Product: RbLa0.2Nd0.8O4
ML-estimated band gap: 3.92 eV
Product: AuFO
ML-estimated temperature of fusion: 941 kelvin
Product: Bi4Cu12S13
ML-estimated Debye temperature Θ_D: 193 kelvin
Product: F8Hg2S
ML-estimated minimum direct gap: 3.26 eV
Product: La0.9Y0.1H3 (Fm-3m)
ML-estimated band gap: 1.99 eV
Product: Ta0.1Fe0.9
ML-estimated Young's modulus: 262 GPa
Product: Cr11Ge8
ML-estimated Debye temperature Θ_D: 418 kelvin
Product: CsBr0.85I0.15
ML-estimated Debye temperature Θ_D: 136 kelvin